ML estimates for possibly hypothetical materials (not first-principles results):

[ML-DFT-HSE06] (0001) FrEuO2 surface (P6_3/mmc), from the bulk band edges: ionization potential (IP) = 2.39 eV
[ML-DFT-HSE06] YTiF6 (P-1), (010) surface, from the bulk band edges: ionization potential (IP) = 6.27 eV
[ML-DFT-HSE06] KAgTa2Si4O14 (Pc), (010) surface, from the bulk band edges: ionization potential (IP) = 8.32 eV
[ML-DFT-HSE06] (111) FeTe surface (C2/c), from the bulk band edges: ionization potential (IP) = 5.16 eV
[ML-DFT-HSE06] PbGeTeSe (Cm), (311) surface, from the bulk band edges: ionization potential (IP) = 4.61 eV
[ML-DFT-r2SCAN] PrCuOSe (Cmme), (001) surface, from the bulk band edges (remark: 4f levels left out): ionization potential (IP) = 5.06 eV
[ML-DFT-HSE06] (102) SrMnPF surface (P4/nmm), from the bulk band edges: ionization potential (IP) = 3.97 eV
[ML-DFT-HSE06] (01-12) Ba3In3P5 surface (R-3c), from the bulk band edges: ionization potential (IP) = 4.13 eV
[ML-DFT-HSE06] (101) BiTaO4 surface (I4_1/a), from the bulk band edges: ionization potential (IP) = 6.36 eV
[ML-DFT-HSE06] (100) CuBSeS surface (Cc), from the bulk band edges: ionization potential (IP) = 5.54 eV
[ML-r²SCAN+rVV10] TlGaSe2 (I4/mcm), (100) surface, from the bulk band edges: ionization potential (IP) = 5.70 eV
[ML-DFT-r2SCAN] (101) TiO2 surface (I4_1/amd), from the bulk band edges: ionization potential (IP) = 7.64 eV
[ML-DFT-r2SCAN] Lu2ZnO4 (Pmc21), (102) surface, from the bulk band edges: ionization potential (IP) = 5.54 eV
[ML-DFT-r2SCAN] (111) PrN surface (Fm-3m), from the bulk band edges (remark: 4f levels left out): ionization potential (IP) = 2.21 eV
[ML-DFT-HSE06] (101) BaVO3Cl surface (Pnma), from the bulk band edges: ionization potential (IP) = 8.03 eV
[ML-DFT-HSE06] (321) Lu2RuO5 surface (I4/m), from the bulk band edges: ionization potential (IP) = 6.16 eV
[ML-DFT-r2SCAN] (010) Ga2HfO5 surface (Cc), from the bulk band edges: ionization potential (IP) = 7.91 eV
[ML-r²SCAN+U] CoGa2O4 (P4122), (001) surface, from the bulk band edges: ionization potential (IP) = 5.79 eV
[ML-DFT-HSE06] (10-10) Eu(ClO4)3 surface (P6_3/m), from the bulk band edges: ionization potential (IP) = 10.30 eV
[ML-DFT-r2SCAN] (100) LiSrSb surface (Pnma), from the bulk band edges: ionization potential (IP) = 1.96 eV
[ML-DFT-r2SCAN] (21-31) CaMg3Ti4O12 surface (R3), from the bulk band edges: ionization potential (IP) = 7.16 eV
[ML-DFT-HSE06] PbY2ThTe6 (C2/m), (20-3) surface, from the bulk band edges: ionization potential (IP) = 5.53 eV
[ML-DFT-r2SCAN] (001) ordered HfSn0.5Ge0.5O4 surface (I-42m), from the bulk band edges: ionization potential (IP) = 7.95 eV
[ML-DFT-HSE06] (001) SrSiS3 surface (C2/m), from the bulk band edges: ionization potential (IP) = 5.82 eV